Crystal; Symmetry; Method; low-frequency dielectric constant
YCu2O4; #32; ML-r2SCAN and HSE06; 12.0
AgLu(CO3)2; #15; ML-r²SCAN; 9.0
Rb2HfO3; #64; ML-HSE; 8.7
ZnGaPO; #3; ML-HSE06+D3; 11.7
Gd2TiO5; #14; ML-r2SCAN and HSE06; 14.7
Y2NpO6; Immm; ML-r²SCAN; 21.4
C5H10N2O5; C2/c; ML-r²SCAN; 4.28
MgAl10O16; #160; ML-r²SCAN; 8.3
NaNdPdO3; #12; ML-r2SCAN+U, with HSE06's ε∞; 13.7
Cu2ScAlO4; #15; ML-r2SCANh; 10.7
Cd2TeS; P3m1; ML-r²SCAN; 10.2
AgCuWS4; #23; ML-r²SCAN; 6.09